Formula & Symmetry & Functional & Remark & Result \\
\hline
tetragonal F6HgMg2 & P42/mnm & ML-r2SCAN meta-GGA & - & static relative permittivity 6.6 \\
Td-WTe2/1L-SnSe2 junction & - & ML-r²SCAN+rVV10 with HSE06 band edges & this method failed a lab check & electron Schottky barrier 0.21 eV \\